Rough figures, taken from calculations and perturbed at random

At the approximate HSE06 hybrid DFT level, lanthanum substituting for hafnium adjacent to strontium substituting for hafnium (LaHf–SrHf) in ferroelectric orthorhombic HfO<sub>2</sub> (remark: the host may rearrange around La_Hf–Sr_Hf(0)) shows a complex binding energy for neutral defects (positive if bound) of 0.51 eV. According to approximate HSE06 hybrid DFT, germanium substituting for aluminum adjacent to titanium substituting for aluminum (GeAl–TiAl) in corundum (Al<sub>2</sub>O<sub>3</sub>) has a complex binding energy for Ge<sub>Al</sub><sup>-</sup> + Ti<sub>Al</sub><sup>-</sup> ⇌ (Ge<sub>Al</sub>-Ti<sub>Al</sub>)<sup>2-</sup> (positive if bound) of -0.24 eV.